# Neural-network predictions (not calculations)

With ML-r2SCAN+rVV10, we obtain for RbCaTeI (R3m) a hole mass (in the ab plane) of 0.81 m_e.
Calculations on K₃Sc(OH)₆ (R3̄c) with ML-DFT-r2SCAN yield a hole mass (in the ab plane) of 8.6 m_e.